Rough figures, taken from calculations and perturbed at random.

Based on approximate r2SCAN, the binding energy for Zr_Y• + v_Y× ⇌ (Zr_Y-v_Y)• (energy released on pairing) for a pair made of an Y vacancy defect and Zr substituting for Y in cubic Y2O3 (Ia-3) (remark: the host may rearrange around Zr_Y–v_Y(+1)) is estimated at about 0.65 eV.
In approximate HSE06, the binding energy for E_F at the CBM (energy released on pairing) associated with a pair made of Zr substituting for Al and Ge substituting for Al in α-Al2O3 (R-3c) (remark: some electrons of Ge_Al–Zr_Al(-4) may be the host's own; Ge_Al–Zr_Al(-4) may not be converged; the host may rearrange around Ge_Al–Zr_Al(-4); some electrons of Ge_Al(-3) may be the host's own) is 1.09 eV.
With exchange and correlation described by approximate HSE06, the binding energy for Zr_Al• + v_Al′′′ ⇌ (Zr_Al-v_Al)′′ (energy released on pairing) for a pair made of an Al vacancy defect and Zr substituting for Al in 2H-AlN (remark: v_Al can rearrange into a lower defect) is 2.25 eV.
In the case of a pair made of P on the In site and N substituting for P in zincblende InP (F-43m), the binding energy for E_F at the CBM (energy released on pairing) from approximate HSE06 is 1.0 eV.
We consider a pair made of an O vacancy defect and Ti substituting for Mg in B1 MgO (remark: Ti_Mg–v_O(+4) may not be converged), for which the approximate HSE06 binding energy for E_F at the VBM (energy released on pairing) is -1.9 eV.
For a system consisting of a pair made of Sr substituting for Zr and C substituting for O in m-ZrO2 (remark: the host may rearrange around C_O(+4)), the approximate PBE0 binding energy for C_O•••• + Sr_Zr′′ ⇌ (C_O-Sr_Zr)•• (energy released on pairing) is about 2.2 eV.
